Machine-learning estimates, not calculations

{"compound": "fcc copper(110) on top of cubic Sc3InN(111)", "method": "estimated r2SCAN+rVV10", "separation work [J/m2]": 3.03}
{"compound": "hexagonal Hf3Al3C5(0001) on top of orthorhombic chromium monoboride (010)", "method": "estimated r2SCAN+rVV10", "separation work [J/m2]": 4.07}
{"compound": "L12 VIr3(110) on top of cubic lanthanum(100)", "method": "estimated r2SCAN+rVV10", "separation work [J/m2]": 4.54}
{"compound": "Fd-3m YPt2(111) on Fd-3m ZrMo2(111)", "method": "estimated r2SCAN+rVV10", "separation work [J/m2]": 4.96}
{"compound": "Cu(111) on N-ended Ti3AlN(001) (antiperovskite structure)", "method": "estimated r2SCAN+rVV10", "remark": "this method has passed no lab check, and failed one on pairs that react", "ideal work of separation (W_sep) [J/m2]": 2.57}
{"compound": "C2/m SrBi2O4(100) on Fm-3m PbSe(100)", "method": "estimated r2SCAN+rVV10", "separation work [J/m2]": 0.32}
{"compound": "L12 CuAu3(100) on top of β-Mo2N(101)", "method": "estimated r2SCAN+rVV10", "separation work [J/m2]": 4.01}
{"compound": "C15 YNi2(110) on top of cubic neodymium monoselenide (100)", "method": "estimated r2SCAN+rVV10", "separation work [J/m2]": 2.03}
{"compound": "hafnium disilicide (101) (C49 type)/strontium(111) interface", "method": "estimated r2SCAN+rVV10", "remark": "this method has passed no lab check, and failed one on pairs that react", "ideal work of separation (W_sep) [J/m2]": 1.83}
{"compound": "orthorhombic Ru2Si(010) on top of AlB2-type yttrium disilicide (11-20)", "method": "estimated r2SCAN+rVV10", "separation work [J/m2]": 3.55}
{"compound": "fcc nickel(100) on top of cubic Co2MnSi(110)", "method": "estimated r2SCAN+rVV10", "separation work [J/m2]": 4.38}
{"compound": "P4/mmm MnIr(112) on C2/m SrBi2O4(100)", "method": "estimated r2SCAN+rVV10", "remark": "this method failed a lab check: work of separation", "separation work [J/m2]": 1.24}
{"compound": "fcc palladium(110) on top of CaCu5-type YCo5(10-10)", "method": "estimated r2SCAN+rVV10", "separation work [J/m2]": 3.98}
{"compound": "orthorhombic LaOS(201) on top of cubic strontium sulfide (100)", "method": "estimated r2SCAN+rVV10", "separation work [J/m2]": 0.69}
{"compound": "tetragonal niobium arsenide (001) on top of orthorhombic iridium monosilicide (011)", "method": "estimated r2SCAN+rVV10", "separation work [J/m2]": 4.47}
{"compound": "orthorhombic Ti9Se2(010) on top of AlB2-type yttrium disilicide (11-20)", "method": "estimated r2SCAN+rVV10", "separation work [J/m2]": 1.92}
{"compound": "trigonal zirconium ditelluride (0001) on top of hexagonal niobium diselenide (0001)", "method": "estimated r2SCAN+rVV10", "separation work [J/m2]": 0.32}
{"compound": "cubic ZrRh3(100) on top of tetragonal zirconium monosulfide (001)", "method": "estimated r2SCAN+rVV10", "separation work [J/m2]": 2.44}
{"compound": "cubic Sr3SnO(100) on top of cubic dysprosium dihydride (111)", "method": "estimated r2SCAN+rVV10", "separation work [J/m2]": 0.95}
{"compound": "orthorhombic ditungsten carbide (101) on top of cubic Mo3Ge(111)", "method": "estimated r2SCAN+rVV10", "separation work [J/m2]": 5.19}
{"compound": "hexagonal scandium oxysulfide (0001) on top of 4H silicon carbide (0001)B", "method": "estimated r2SCAN+rVV10", "separation work [J/m2]": 1.46}
{"compound": "bcc molybdenum(100) on top of tetragonal Hf3Si2(100)", "method": "estimated r2SCAN+rVV10", "separation work [J/m2]": 4.82}
{"compound": "hexagonal Mo2GaC(0001) on top of tetragonal Y2BiO2(101)", "method": "estimated r2SCAN+rVV10", "separation work [J/m2]": 2.24}
{"compound": "Pm-3m HoMg(100) on Fd-3m ZrW2(110)", "method": "estimated r2SCAN+rVV10", "separation work [J/m2]": 3.56}
{"compound": "P63/mmc Zr(10-10) on P-3m1 CaCd2P2(10-11)", "method": "estimated r2SCAN+rVV10", "remark": "this method failed a lab check: work of separation", "separation work [J/m2]": 2.18}
{"compound": "orthorhombic iron diphosphide (101) on top of orthorhombic strontium hafnate (010)", "method": "estimated r2SCAN+rVV10", "separation work [J/m2]": 1.76}
{"compound": "orthorhombic vanadium monoboride (001) on top of tetragonal SrGa4(101)", "method": "estimated r2SCAN+rVV10", "separation work [J/m2]": 3.34}
{"compound": "C15 YRh2(110) on top of fcc silver(111)", "method": "estimated r2SCAN+rVV10", "separation work [J/m2]": 2.47}
{"compound": "P6/mmm ScB2(11-20) on I-42d CuGaSe2(103)", "method": "estimated r2SCAN+rVV10", "remark": "this method failed a lab check: work of separation", "separation work [J/m2]": 1.94}
{"compound": "Fm-3m SrS(100) on I-42m Cu2HgSiTe4(001)", "method": "estimated r2SCAN+rVV10", "separation work [J/m2]": 0.64}
{"compound": "Fm-3m Pd(110) on P63mc GaN(11-20)", "method": "estimated r2SCAN+rVV10", "remark": "this method failed a lab check: work of separation", "separation work [J/m2]": 2.35}
{"compound": "tetragonal tin(IV) fluoride (001) on top of tetragonal Si3Ge(210) [diamond structure (310)]", "method": "estimated r2SCAN+rVV10", "separation work [J/m2]": 1.4}